Crystal; Space group; System; Theory; Result
Immm CsO(011) on Pnma GeSe(001), fit 3; -; -; ML-r2SCAN+rVV10; interface dipole potential -2.10 eV
Cs1 I6 Np1 Rb2; C2/m; -; ML-HSE06; predicted lowest direct bandgap 3.47 eV
Co3 Ga16 In6 P3 Ru6; P1; -; ML-r2SCAN; average interband dielectric loss factor ε″ over the 800–2500 nm band 28.1
Li2CeNpBi2S8; P-1; -; ML-r2SCAN+rVV10; bulk modulus B 41 GPa
potassium cuprate(III) (110) on top of dicalcium germanide (100); -; -; ML-r2SCAN+rVV10; minimum distance across the interface d_min 2.23 Å
Ba8Ag2Zn; C2/m; -; ML-r2SCAN; real part of the dielectric function at 633 nm -6.5
La3Ge2Ir3; Cmcm; neutral Ir vacancy; ML-r2SCAN; change in net magnetic moment per vacancy 0.004 μB
S2 Tl1 Y1; R3̄m; -; ML-r2SCAN+rVV10 and r2SCAN; effective longitudinal optical phonon frequency 29.2 meV